Surrogate-model predictions

At the ML-estimated HSE06 level, a defect pair of a Ti-on-Hf substitution and a Na-on-Hf substitution in monoclinic HfO2 shows a pair binding energy (Na_Hf^{-1} + Ti_Hf^{0} ⇌ (Na_Hf-Ti_Hf)^{-1}, > 0 is attractive) of 0.54 eV. At the ML-HSE06 level, La on Zr's site next to interstitial O in monoclinic ZrO2 (P21/c) shows a pair binding energy (La_Zr^{-1} + O_i^{-2} ⇌ (La_Zr-O_i)^{-3}, > 0 is attractive) of 0.16 eV. According to estimated HSE06, Cd on Zr's site next to interstitial O in HfZrO4 (Pc) (an ordered alloy) (remark: shallow levels aren't counted) has a charge-state transition level (-2/-4) referenced to the VBM of 2.55 eV. According to surrogate HSE06, a defect pair of a Si-on-Al substitution and a B-on-Al substitution in α-Al2O3 (R-3c) has a pair binding energy (B_Al^{+1} + Si_Al^{+1} ⇌ (B_Al-Si_Al)^{+2}, > 0 is attractive) of -0.02 eV. At the ML-predicted HSE06 level, a defect pair of a P-on-C substitution and an Ag-on-Si substitution in 3C-CSi shows a pair binding energy (Fermi energy at mid-gap, > 0 is attractive) of 1.04 eV. According to surrogate HSE06, a defect pair of vanadium at an interstitial site and a P-on-Al substitution in 2H-AlN (remark: shallow levels aren't counted) has a charge-state transition level (-2/-3) referenced to the VBM of 5.46 eV. According to surrogate HSE06, a defect pair of a Si-on-Ga substitution and a Mo-on-Ga substitution in ZB AsGa has a pair binding energy (Mo_Ga^{0} + Si_Ga^{+1} ⇌ (Mo_Ga-Si_Ga)^{+1}, > 0 is attractive) of 0.06 eV. According to ML-predicted HSE06, a defect pair of a Cl-on-O substitution and an Ag-on-Ge substitution in α-quartz GeO2 (P3_121) has a pair binding energy (Ag_Ge^{-1} + Cl_O^{+1} ⇌ (Ag_Ge-Cl_O)^{0}, > 0 is attractive) of 2.25 eV.